Estimates from a network trained on simulations

non-crystalline Se0.61Si0.23As0.16 by ML-r²SCAN+D3 (remark: a learned potential made the glass) → estimated band gap (tail states excluded) 2.14 eV
non-crystalline Se0.6As0.27Ga0.09Si0.04 by ML-HSE06 (remark: a learned potential made the glass) → estimated band gap (tail states excluded) 2.19 eV
non-crystalline Si0.53Ti0.41Sc0.06O1.97 by ML-r2SCAN (remark: a learned potential made the glass) → estimated band gap Eg including band-tail states 3.21 eV
non-crystalline S0.54Se0.24As0.12Sb0.1 by ML-r²SCAN+D3 (remark: a learned potential made the glass) → estimated band gap (tail states excluded) 1.62 eV
non-crystalline Se0.43Te0.27As0.19Si0.11 by ML-r²SCAN+D3 (remark: a learned potential made the glass) → estimated band gap (tail states excluded) 1.45 eV
amorphous Ge52Si17Se31 by ML-r²SCAN+D3 (remark: a learned potential made the glass) → estimated band gap (tail states excluded) 1.36 eV
non-crystalline Si0.64Hf0.24La0.12O1.94 by ML-HSE06 (remark: a learned potential made the glass) → estimated band gap Eg including band-tail states 5.74 eV
amorphous As96Sc4 oxynitride with 27% N by ML-r2SCAN (remark: a learned potential made the glass) → estimated band gap Eg including band-tail states 2.47 eV